Estimates, from a fitted model

# ML-estimated bandgap [eV]; ML-estimated formation enthalpy [eV/atom]; ML-estimated thermal conductivity [W/(cm K)]; ML-estimated optical dielectric constant
HoZnB₅O₁₀: 6.9, -2.85, 0.057, 3.01
Sn₂EuInSe₅: 1.2, -0.90, 0.0056, 11.3
Rb₀.₉₅LiMnCu₀.₀₅S₂: 2.8, -1.34, 0.0140, 4.20
KSmMo₂O₈ [No. 62]: 3.8, -2.53, 0.0240, 3.66
Cd₆H₂O₅: 2.0, -1.05, 0.0286, 5.6
AgLa(CO3)2: 4.4, -2.01, 0.0119, 3.18
La₁.₇Bi₀.₃S₃: 1.9, -2.10, 0.0089, 8.1
Ca₃PH₃: 2.3, -0.88, 0.0359, 5.7